Approximate values from a learned model for materials that may not exist (not first-principles results)

We ran an ML model of a dielectric-dependent hybrid + spin-orbit coupling on β-Al0.75Ga1.25O3/β-In0.25Ga1.75O3 on β-Al0.75Ga1.25O3(010) (remark: this method failed a lab check) and found that its band offset VBM(β-Al0.75Ga1.25O3) − VBM(β-In0.25Ga1.75O3) is 0.02 eV.

When Sr0.5Pb0.5Ti0.25Ge0.75O3/BiScO3 on PbHf0.5Ge0.5O3(001) is calculated with an ML model of a dielectric-dependent hybrid + spin-orbit coupling (remark: this method failed a lab check), the band offset VBM(Sr0.5Pb0.5Ti0.25Ge0.75O3) − VBM(BiScO3) is -0.13 eV.

We ran an ML model of a dielectric-dependent hybrid + spin-orbit coupling on β-Ga2O3/β-In0.5Ga1.5O3 on β-Al0.25In0.25Ga1.5O3(010) (remark: this method failed a lab check) and found that its band offset VBM(β-Ga2O3) − VBM(β-In0.5Ga1.5O3) is -0.02 eV.

When SrZrO3/KTaO3 on Sr0.5Pb0.5HfO3(001) is calculated with an ML model of a dielectric-dependent hybrid + spin-orbit coupling (remark: this method failed a lab check), the band offset VBM(SrZrO3) − VBM(KTaO3) is -0.54 eV.

We ran an ML model of a dielectric-dependent hybrid + spin-orbit coupling on the junction between β-In0.5Al0.5GaO3 and β-Al0.25In0.5Ga1.25O3, pseudomorphic on β-Ga2O3(001) (remark: this method failed a lab check) and found that its band offset VBM(β-Al0.5In0.5GaO3) − VBM(β-Al0.25In0.5Ga1.25O3) is 0.03 eV.

When the junction between SrTi0.75Sn0.25O3 and SrSnO3, pseudomorphic on LaScO3(001) is calculated with an ML model of a dielectric-dependent hybrid + spin-orbit coupling (remark: this method failed a lab check), the band offset VBM(SrSn0.25Ti0.75O3) − VBM(SrSnO3) is 0.75 eV.

We ran an ML model of a dielectric-dependent hybrid + spin-orbit coupling on the junction between Pb0.5Ca0.5TiO3 and KTaO3, pseudomorphic on NdGaO3(001) (remark: this method failed a lab check) and found that its band offset VBM(Ca0.5Pb0.5TiO3) − VBM(KTaO3) is 1.64 eV.

We ran an ML model of a dielectric-dependent hybrid + spin-orbit coupling on SrTiO3/BaHf0.25Ge0.75O3 on KNbO3(001) (remark: this method failed a lab check) and found that its band offset VBM(SrTiO3) − VBM(BaHf0.25Ge0.75O3) is 0.31 eV.